Properties predicted by machine learning for materials that may not exist

formula & symmetry & case & theory & remark & result \\
\hline
amorphous SiBaAlZrO$_x$ (Si:Ba:Al:Zr = 45:31:18:6) & - & - & ML-r²SCAN+rVV10 & a learned potential made the glass & material density 3.8 g/cm^3 \\
tetragonal Ba$_2$PbO$_4$(110) grown on perovskite CaSnO$_3$(010) & - & - & ML-r²SCAN+rVV10 with HSE06 band edges & - & valence band discontinuity ΔE$_v$ (positive if higher in the film) 0.8 eV \\
La2 O5 Ti1 & Pnma & - & ML-DFT-r2SCAN & - & hole effective mass m$_p$* 3 m0 \\
crystalline NbAlN$_2$/ZrO$_2$ interface, with 7 O/nm² at the interface & - & - & ML-DFT-r2SCAN & a learned potential made the glass; this method failed a lab check & metal gate effective work function 4.4 eV \\
La1 Li1 O2 & P2$_1$/c & - & ML-DFT-r2SCAN & without LO-TO splitting & highest-frequency Γ mode without LO–TO splitting 594 1/cm \\
monoclinic ZrS$_3$(001) grown on monoclinic In$_6$S$_7$(001) & - & - & ML-r²SCAN+rVV10 with HSE06 band edges & - & valence band discontinuity ΔE$_v$ (positive if higher in the film) -1.3 eV \\
I4/mmm NbGa3(112) on P42/mnm MgSb2O6(100) & - & - & ML-r²SCAN+rVV10 & this method failed a lab check & ideal work of separation 2.1 J/m2 \\
rhombohedral Al$_2$O$_3$(01$\bar{1}$2)/cubic CsF(100) interface & - & - & ML-r²SCAN+rVV10 & this method failed a lab check & ideal work of separation 1.0 J/m2 \\
amorphous Si93Sc7 oxynitride with 9% N & - & - & ML-DFT-HSE06 & a learned potential made the glass & estimated bandgap with tail states 5.1 eV \\
Hf3 Pd5 & Ibam & neutral Hf vacancy (VHf), Hf-rich limit & ML-DFT-r2SCAN & - & E$_f$ 2.8 eV \\
Ca1 Ir21 O14 Pd4 & P6mm & - & ML-rev-vdW-DF2 & - & heat of formation -0.5 eV per atom \\
BL RhITe$_4$ & - & - & ML-r²SCAN+rVV10 & this method failed a lab check & W$_{sep}$ 0.37 J/m2 \\